# Values estimated by a neural network for real and hypothetical materials (not calculations)

Within ML-r2SCAN+rVV10 with HSE06 band edges, a Ni(111)/KBr(110) stack is found to have an electron Schottky barrier of 2.10 eV.

Within ML-r2SCAN+rVV10 with HSE06 band edges, a CuAu(101)/α-silicon nitride-type Si3N4(0001) stack is found to have an electron Schottky barrier of 4.20 eV.

Within ML-r2SCAN+rVV10 with HSE06 band edges, a Pb(111)/Al2SiO5(101) stack is found to have an electron Schottky barrier of 2.49 eV.

Within ML-r2SCAN+rVV10 with HSE06 band edges, a Sb(0001)/LaGaO3(100) stack is found to have an electron Schottky barrier of 2.23 eV.

Within ML-r2SCAN+rVV10 with HSE06 band edges, a Pd(001)/BiOCl(001) stack is found to have an electron Schottky barrier of 0.13 eV.

Within ML-r2SCAN+rVV10 with HSE06 band edges, an In(101)/zinc blende-type SiC(110) stack is found to have an electron Schottky barrier of 0.56 eV.

an Ir(001)/NaF(001) stack was studied in ML-r2SCAN+rVV10 with HSE06 band edges, where its electron Schottky barrier equals 4.92 eV.

Within ML-r2SCAN+rVV10 with HSE06 band edges, K(110) on Ga2O3(11−20) (corundum structure) is found to have an electron Schottky barrier of 0.00 eV.

an Ir(111)/AlF3(10−10) stack was studied in ML-r2SCAN+rVV10 with HSE06 band edges, where its electron Schottky barrier equals 3.09 eV.

Within ML-r2SCAN+rVV10 with HSE06 band edges, Ir(001) on Sn-ended SrSnO3(010) (orthorhombic perovskite structure) is found to have an electron Schottky barrier of 1.37 eV.

Within ML-r2SCAN+rVV10 with HSE06 band edges, Pb(111) on LaScO3(010) (orthorhombic perovskite structure) is found to have an electron Schottky barrier of 2.66 eV.

Within ML-r2SCAN+rVV10 with HSE06 band edges, a Ca(111)/InTaO4(010) stack is found to have an electron Schottky barrier of 1.10 eV.

Within ML-r2SCAN+rVV10 with HSE06 band edges, a Sr(001)/AlF3(01−12) stack is found to have an electron Schottky barrier of 1.81 eV.

a Sb(0001)/Ta2O5(100) stack was studied in ML-r2SCAN+rVV10 with HSE06 band edges, where its electron Schottky barrier equals 0.59 eV.

Within ML-r2SCAN+rVV10 with HSE06 band edges, an Au(001)/Sr-terminated SrHfO3(010) stack is found to have an electron Schottky barrier of 3.40 eV.

a Rh(001)/ZrSiO4(100) stack was studied in ML-r2SCAN+rVV10 with HSE06 band edges, where its electron Schottky barrier equals 2.47 eV.

a Co(0001)/TeO2(100) stack was studied in ML-r2SCAN+rVV10 with HSE06 band edges, where its electron Schottky barrier equals 1.98 eV.

Within ML-r2SCAN+rVV10 with HSE06 band edges, an Ag(111)/CaMoO4(112) stack is found to have an electron Schottky barrier of 0.74 eV.

Within ML-r2SCAN+rVV10 with HSE06 band edges, a Ni(111)/YTaO4(−111) stack is found to have an electron Schottky barrier of 1.94 eV.

Nb(110) on ScPO4(100) (zircon structure) was studied in ML-r2SCAN+rVV10 with HSE06 band edges, where its electron Schottky barrier equals 1.81 eV.

K(110) on LiYF4(112) (scheelite structure) was studied in ML-r2SCAN+rVV10 with HSE06 band edges, where its electron Schottky barrier equals 1.91 eV.

Within ML-r2SCAN+rVV10 with HSE06 band edges, a Re(0001)/SrO(001) stack is found to have an electron Schottky barrier of 2.03 eV.

Within ML-r2SCAN+rVV10 with HSE06 band edges, a TiAl(101)/BaSO4(001) stack is found to have an electron Schottky barrier of 3.00 eV.

a Ni(111)/TiO2-terminated BaTiO3(001) stack was studied in ML-r2SCAN+rVV10 with HSE06 band edges, where its electron Schottky barrier equals 0.14 eV.